Estimates, from a fitted model

ML-estimated band gap of GeO (germanium monoxide) is 1.8 electron volts at RT. ML-estimated thermal conductivity λ of ErH₃ (erbium trihydride) is 0.097 W/(cm K) at RT. ML-estimated lattice parameter of V3Ir0.76Co0.24 (Pm-3n) is 0.4258 nm at RT. ML-estimated highest Γ-point phonon frequency of ZrSm₄CaO₉ is 780 cm⁻¹ at RT. ML-estimated thermal conductivity λ of Zr0.14Ti0.56Pd0.3PbSe0.06O2.94 is 0.091 W/(cm K) at RT. ML-estimated refractive index of SrCl₂O₇H₂ is 1.60 at RT. ML-estimated band gap of VKGe₂S₆ [P2₁] is 1.7 electron volts at RT. ML-estimated formation enthalpy of CuV₅C₂ is -0.30 eV per atom at RT. ML-estimated formation enthalpy of Ag₅Cl₁₄Au₃ is -0.51 eV per atom at RT. ML-estimated lattice parameter of Ta₀.₃₉Ti₂.₆₁Al₀.₇₇C₂ (P6₃/mmc) is 0.3068 nm at RT. ML-estimated band gap of Ga₁.₆Cu₀.₇S₂.₃ is 3.3 electron volts at RT. ML-estimated direct bandgap of CsCa₀.₉₅Tm₀.₀₅Br₁.₈I₁.₂ is 5.35 eV at RT. ML-estimated highest Γ-point phonon frequency of FeMnNi2O5 is 660 cm⁻¹ at RT. ML-estimated band gap of Bi₁.₅Sb₀.₅Te₁.₃Se₁.₇ is 0.05 electron volts at RT. ML-estimated band gap of Y₂Zr₂O₇ (yttrium zirconate) is 4.7 electron volts at RT. ML-estimated band gap of Zr₀.₉₉Sn₀.₀₁S₂ is 2.1 electron volts at RT.